According to ML-r2SCAN meta-GGA, melt-quenched amorphous Fe-Nb-B (10 at.% Nb and 10 at.% B, balance Fe) (remark: a learned potential made the glass) has a material density of 7.68 g/cc.

According to ML-RPBE, the (112̄1) surface plane of erbium silver germanide ErAgGe (P6̄2m) has a ΔE_N (RPBE) of -0.47 eV.

At the ML-r2SCAN+rVV10 with HSE06 band edges level, 1L-SnS on a PdBi₂ electrode (remark: this method failed a lab check) shows a φ_Bn of 0.79 eV.

According to ML-r2SCAN meta-GGA, the a-HfO₂–largely disordered SrRh interface, with 4.5 interfacial O atoms per nm² (remark: a learned potential made the glass) has an unrelaxed work of adhesion of 3.16 J m⁻².

At the ML model of a dielectric-dependent hybrid + SOC level, SrZrO3/PbHfO3 on BaSnO3(001) (remark: this method failed a lab check) shows a conduction-band edge of PbHfO₃ above that of SrZrO₃ of -1.20 eV.

According to ML-HSE06 hybrid DFT, HfPa(AsO4)3 (R3c) has an estimated band gap of 5.29 eV.

At the ML-r2SCAN+rVV10 level, ordered HgSb₀.₅As₀.₅ (Pca2₁) shows a ΔE_f of 0.06 eV per atom.

According to ML-r2SCAN+D3, glassy As₀.₃₃Te₀.₂₄Ga₀.₂₁Si₀.₁₈Se₀.₀₄ (remark: a learned potential made the glass) has a per-atom formation energy of -0.14 eV per atom.

According to ML-r2SCAN meta-GGA, the (001) surface plane of thallium titanium tantalum oxide TlTiTaO₅ (Pnma) has a valence band maximum below the vacuum level of 6.05 eV.

According to ML-r2SCAN meta-GGA, ScCr2O7F (P2/c) has a bulk modulus B of 42.5 GPa.

At the ML-r2SCAN+rVV10 level, Zn₄SbTe₂I (I4̄2m) shows an effective mass (holes) of 0.46 m_e.

At the ML-r2SCAN meta-GGA level, AsAgIrS₂ (Cmc2₁) shows a bulk modulus B of 109 GPa.

At the ML-HSE06 on a learned potential's paths level, beryllium vacancy diffusion in mercury beryllium sulfide HgBe₄S₅ (I4̄m2) (ion charge: 2, path: the easiest) shows a migration barrier of 1.40 eV.

At the ML-r2SCAN meta-GGA level, intermetallic Y₃Ru₆In₂ (Im3̄m) shows an electron-phonon resistivity at 300 K of 112 μΩ·cm.

At the ML-HSE06 + SOC level, Si0.46875Ge0.53125/Ge on Si0.46875Ge0.53125(110) (remark: this method failed a lab check) shows a conduction-band edge of Ge above that of Si₀.₄₆₈₇₅Ge₀.₅₃₁₂₅ of 0.08 eV.

At the ML-r2SCAN+rVV10 level, 1L-phosphorene on a zinc(0001) electrode shows a rigid work of separation of 0.55 J m⁻².

According to an ML model of a dielectric-dependent hybrid + SOC, BiLuO3/LaAl0.25Sc0.75O3 on SrTiO3(001) (remark: this method failed a lab check) has a conduction-band edge of LaAl₀.₂₅Sc₀.₇₅O₃ above that of BiLuO₃ of 1.65 eV.

At the ML-HSE06 + SOC level, Al₀.₈₁₂₅Ga₀.₁₈₇₅As₀.₁₂₅P₀.₈₇₅/gallium phosphide, strained to Hg₀.₃₁₂₅Zn₀.₆₈₇₅S₀.₉₃₇₅Se₀.₀₆₂₅ (110) (remark: this method failed a lab check) shows a valence-band edge of Al₀.₈₁₂₅Ga₀.₁₈₇₅As₀.₁₂₅P₀.₈₇₅ above that of GaP of -0.44 eV.

At the ML-r2SCAN meta-GGA level, NiAl₆SiO₁₂ (P1̄) shows an estimated band gap of 2.81 eV.

At the ML-r2SCAN+rVV10 level, bilayer K2BrF(H2O) (remark: this method failed a lab check) shows a separation energy per unit area of 0.436 J m⁻².

At the ML-r2SCAN+rVV10 with HSE06 band edges level, tungsten trioxide (001) with a lead(111) overlayer shows a φ_Bn of 0.28 eV.

At the ML-r2SCAN+U level, Mn₆Co₃NiGe₃O₁₄ (Cm) (temp. 300 K) shows a phonon thermal conductivity of the isotopically pure crystal of 6.6 W/m-K.

According to ML-r2SCAN with HSE06's shift, glassy Zn₀.₇₇Zr₀.₁₁Al₀.₁₂O₁.₁₇ (remark: a learned potential made the glass; this method failed a lab check) has an estimated E_g (Tauc) of 2.98 eV.

According to ML-r2SCAN+rVV10 with HSE06 band edges, a chlorine dopant on a selenium site (ClSe) in Rb₄Th₂(P₂Se₆)₃ (P1̄) (remark: further charges may be stable) has a donor level (+/0) above E_v of 1.12 eV.